Estimated by a model fitted to DFT

Formula; Space group; System; Functional; Remark; Result
wurtzite GaN; P63mc; F on N's site next to interstitial Ni; surrogate hybrid DFT (HSE06); shallow levels aren't counted; transition level above valence band (+3/+2) 0.38 eV
monoclinic ZrO2; P2_1/c; sulfur-lanthanum pair (S_O–La_Zr); surrogate hybrid DFT (HSE06); shallow levels aren't counted; transition level above valence band (+7/+5) 0.32 eV
ZrSiO4; I4_1/amd; sulfur-sodium pair (S_O–Na_Zr); estimated hybrid DFT (HSE06); shallow levels aren't counted; transition level above valence band (+3/+1) 1.32 eV
diamond-cubic Ge; Fd-3m; vanadium (V, which isn't a vacancy) on Ge's site next to interstitial vanadium (V, which isn't a vacancy); ML-estimated hybrid DFT (HSE06); shallow levels aren't counted; transition level above valence band (+1/0) 0.39 eV
hafnon (HfSiO4); -; manganese-beryllium pair (Mn_i–Be_Si); estimated hybrid DFT (HSE06); shallow levels aren't counted; transition level above valence band (+1/0) 2.78 eV
wurtzite ZnO; -; lutetium-copper pair (Lu_Zn–Cu_Zn); ML-predicted hybrid DFT (HSE06); shallow levels aren't counted; transition level above valence band (+1/0) 2.23 eV
sinoite (Si2N2O); -; vacancy-sulfur pair (v_O–S_N); ML-predicted hybrid DFT (HSE06); shallow levels aren't counted; transition level above valence band (-1/-2) 6.34 eV
baddeleyite-type HfO2; -; nickel-arsenic pair (Ni_i–As_O); ML-hybrid DFT (HSE06); shallow levels aren't counted; transition level above valence band (+5/+3) 1.62 eV
4H-SiC; -; platinum-carbon pair (Pt_C–C_Si); estimated hybrid DFT (HSE06); shallow levels aren't counted; transition level above valence band (0/-1) 2.35 eV
zinc-blende InP; F-43m; manganese-carbon pair (Mn_i–C_P); ML-hybrid DFT (HSE06); shallow levels aren't counted; transition level above valence band (+1/0) 0.85 eV
ZB GaAs; -; tungsten-magnesium pair (W_Ga–Mg_Ga); surrogate hybrid DFT (HSE06); shallow levels aren't counted; transition level above valence band (0/-1) 1.26 eV
rutile O2Sn; -; yttrium replacing tin adjacent to rhenium replacing tin; estimated hybrid DFT (HSE06); shallow levels aren't counted; transition level above valence band (+1/0) 2.71 eV
molybdenite (MoS2); P6_3/mmc; manganese-bromine pair (Mn_Mo–Br_S); ML-predicted hybrid DFT (HSE06); shallow levels aren't counted; transition level above valence band (+1/0) 0.3 eV
HfZrO4; Pc; Be on Hf's site next to Zn on Hf's site, an ordered alloy; ML-estimated hybrid DFT (HSE06); shallow levels aren't counted; transition level above valence band (-2/-4) 1.93 eV
wurtzite BeO; P6_3mc; tungsten-sodium pair (W_Be–Na_Be); ML-estimated hybrid DFT (HSE06); shallow levels aren't counted; transition level above valence band (+1/0) 5.31 eV
alpha-Al2O3; -; carbon-beryllium pair (C_Al–Be_Al); surrogate hybrid DFT (HSE06); shallow levels aren't counted; transition level above valence band (-5/-6) 7.82 eV